Machine-learning estimates, not calculations

compound, theory, remark, interfacial work of separation [J m⁻²]
film of fluorite-type DyH₂(110) on cubic YPd₃(110), ML-r2SCAN+rVV10, -, 2.6
film of orthorhombic Y₄C₅(010) on monoclinic LaTaO₄(011), ML-r2SCAN+rVV10, this method failed a lab check: work of separation, 1.6
film of hexagonal Ho(0001) on α-Cr₂O₃(0001), ML-r2SCAN+rVV10, this method failed a lab check: work of separation, 3.4
film of InSe(0001) [P6₃/mmc] on rhombohedral NdAlO₃(101̄1), ML-r2SCAN+rVV10, -, 0.3
film of monoclinic ZrTe₃(001) on cubic LuS(100), ML-r2SCAN+rVV10, -, 1.2
Zr(0001)/Ta₂Si(112), ML-r2SCAN+rVV10, "this method has passed no lab check, and failed one on pairs that react", 4.2
film of orthorhombic FeAl₆(111) on cubic Rb₂O(110), ML-r2SCAN+rVV10, this method failed a lab check: work of separation, 1.6
film of ZrSi2-type HfGe₂(010) on rhombohedral Ni₃S₂(101̄1), ML-r2SCAN+rVV10, -, 2.2
film of α-Ta(111) on cubic CaO(100), ML-r2SCAN+rVV10, this method failed a lab check: work of separation, 1.5
film of orthorhombic FeAl₃Si₂(001) on cubic NbO(110), ML-r2SCAN+rVV10, -, 2.6
film of NaCl-type NaH(100) on tetragonal ZnF₂(101), ML-r2SCAN+rVV10, -, 0.8
film of tetragonal CuAl₂(211) on bcc Ra(110), ML-r2SCAN+rVV10, -, 1.5
I4/mmm Ba2ZrO4(001) on F-43m AlAs(110), ML-r2SCAN+rVV10, -, 0.7
film of orthorhombic Mg₂SiO₄(100) on tetragonal BiOF(001), ML-r2SCAN+rVV10, -, 0.8
P-6m2 NbN(10-10) on I-4 InPS4(100), ML-r2SCAN+rVV10, this method failed a lab check: work of separation, 0.3
film of cubic LaAlO₃(110) on cubic RbI(100), ML-r2SCAN+rVV10, -, 0.3
film of orthorhombic TiGe₂(111) on orthorhombic Ni₃B(001), ML-r2SCAN+rVV10, -, 3.6
film of CaCu5-type YCo₅(112̄1) on hexagonal Zr(0001), ML-r2SCAN+rVV10, -, 4.2
film of fcc Rh(111) on α-Al(110), ML-r2SCAN+rVV10, -, 4.7
film of hexagonal Ti(101̄1) on perovskite YScO₃(110), ML-r2SCAN+rVV10, this method failed a lab check: work of separation, 2.4
film of orthorhombic SiSe₂(010) on orthorhombic Sr₃Sn₂O₇(100), ML-r2SCAN+rVV10, -, 0.3
film of tetragonal ZrS(001) on tetragonal Ga₂AsP(001) [zincblende (100)], ML-r2SCAN+rVV10, this method failed a lab check: work of separation, 0.4
film of B2 YAg(110) on half-Heusler YNiSb(110), ML-r2SCAN+rVV10, this method failed a lab check: work of separation, 2.2
film of tetragonal TiAl(001) on M'-GdTaO₄(001), ML-r2SCAN+rVV10, this method failed a lab check: work of separation, 2.4
film of trigonal La₂O₂S(011̄1) on ilmenite-type CaSnO₃(011̄2), ML-r2SCAN+rVV10, -, 1.2
film of cubic V₃Ge(100) on tetragonal FeF₂(001), ML-r2SCAN+rVV10, this method failed a lab check: work of separation, 2.4
film of monoclinic Nb₂Se(100) on cubic Mo₃Si(111), ML-r2SCAN+rVV10, -, 2.9
film of tetragonal Y₂BiO₂(101) on cubic MgAu(100), ML-r2SCAN+rVV10, -, 1.3
film of α-Pt₂Si(112) on cubic Laves phase HfMo₂(100), ML-r2SCAN+rVV10, -, 4.5
P63/mmc WSe2(0001) on R-3m RbLaS2(10-14), ML-r2SCAN+rVV10, -, 0.3
P6/mmm LaGa2(0001) on F-43m BAs(111)B, ML-r2SCAN+rVV10, this method failed a lab check: work of separation, 2.4
film of tetragonal Hf₃Te₂(001) on tetragonal HfO₂(100), ML-r2SCAN+rVV10, this method failed a lab check: work of separation, 0.5